Estimated by a model fitted to DFT

| Compound | Functional | Remark | Interfacial work of separation [J/m²] |
|---|---|---|---|
| YB4 (100) [P4/mbm] grown on CaAgP (0001) [P-62m] | surrogate r2SCAN+rVV10 | this method failed a lab check: work of separation | 1.7 |
| P2/c InTaO4(110) on F-43m CdS(110) | surrogate r2SCAN+rVV10 | - | 0.5 |
| Os(0001) on CaO(110) (rock salt structure) | surrogate r2SCAN+rVV10 | this method failed a lab check: a work of adhesion's change between two substrates | 1.5 |
| Ru (0001)/RuO2 (100) (rutile type) stack | surrogate r2SCAN+rVV10 | this method has passed no lab check, and failed one on pairs that react | 2.9 |
| ThGe (100) [Fm-3m] grown on Fe3Al (100) [Fm-3m] | surrogate r2SCAN+rVV10 | - | 2.8 |
| V3Ge (100) [Pm-3n] grown on HfRu (100) [Pm-3m] | surrogate r2SCAN+rVV10 | - | 5.4 |
| VB2 (10-11) [P6/mmm] grown on LuS (100) [Fm-3m] | surrogate r2SCAN+rVV10 | - | 2.2 |
| Pmmn Ag3Sn(100) on Fm-3m Pt(100) | surrogate r2SCAN+rVV10 | - | 3.2 |
| Sm (0001) [P63/mmc] grown on Nb4AlC3 (0001) [P63/mmc] | surrogate r2SCAN+rVV10 | - | 3.2 |
| Mo3Te4 (10-11) [R-3] grown on TlF (100) [Pbcm] | surrogate r2SCAN+rVV10 | this method failed a lab check: work of separation | 0.4 |
| ErSb (100) [Fm-3m] grown on Cu (110) [Fm-3m] | surrogate r2SCAN+rVV10 | - | 1.9 |
| VB (010) [Cmcm] grown on SrMg (110) [Pm-3m] | surrogate r2SCAN+rVV10 | - | 2.1 |
| Ba3P2O8 (0001) [R-3m] grown on Sr3V2O8 (0001) [R-3m] | surrogate r2SCAN+rVV10 | - | 1.4 |
| TiSi2 (010) [Cmcm] grown on Mo3Ga (100) [Pm-3n] | surrogate r2SCAN+rVV10 | - | 4.8 |
| MoC (11-20) [P-6m2] grown on Mo (110) [Im-3m] | surrogate r2SCAN+rVV10 | - | 5.2 |
| GeSe (100) [Pnma] grown on PtS2 (0001) [P-3m1] | surrogate r2SCAN+rVV10 | - | 0.3 |